# Properties predicted by machine learning for materials that may not exist

When LaRuZn2 (001) (Cmcm, orthorhombic) is calculated with ML-r2SCAN+rVV10, the work function φ is 3.83 eV. We ran ML-DFT (r2SCAN) on the (111) surface of BaIr2In2 (Pnma) and found that its work function φ is 3.18 eV. We ran ML-DFT (r2SCAN) on MgVRh4Ga2 (100) (P4/mmm, tetragonal) and found that its work function φ is 4.57 eV. When Cs3Tm3In10Au6 (20-1) (C2/m, monoclinic) is calculated with ML-DFT (r2SCAN), the work function φ is 2.65 eV. We ran ML-DFT (PBEsol) on the (101) surface of Sr2Ca4Mn9 (C2/m) and found that its work function φ is 2.73 eV. We ran ML-DFT (LDA) on Ni3Pt4Ga (116) (I4/mmm, tetragonal) and found that its work function φ is 5.27 eV. When Na5Ti12N20 (101) (C2/m, monoclinic) is calculated with ML-DFT (r2SCAN), the work function φ is 4.21 eV. When HfFeSi2 (015) (Immm, orthorhombic) is calculated with ML-DFT (r2SCAN), the work function φ is 4.26 eV. We ran ML-DFT (r2SCAN) on Ac2CS (001) (P4/nmm, tetragonal) and found that its work function φ is 2.34 eV. When the (110) surface of Ti3Mn5Al2 (P4/mbm) is calculated with ML-DFT (r2SCAN), the work function φ is 4.06 eV. When the (10-10) surface of Zr7Ir3 (P63mc) is calculated with ML-DFT (r2SCAN), the work function φ is 3.47 eV. We ran ML-DFT (r2SCAN) on the (310) surface of Zr4ScN5 (I4/m) and found that its work function φ is 2.04 eV. When LaNiAsN (112) (P4/nmm, tetragonal) is calculated with ML-DFT (r2SCAN), the work function φ is 3.22 eV. We ran ML-DFT (r2SCAN) on the (001) surface of EuCu2Mn2 (C2/m) and found that its work function φ is 3.00 eV. When the (151) surface of SrY5Al2Ir2 (Cmmm) is calculated with ML-DFT (PBEsol), the work function φ is 3.00 eV. We ran ML-DFT (r2SCAN) on Al5O6 (131) (C2/m, monoclinic) and found that its work function φ is 2.94 eV.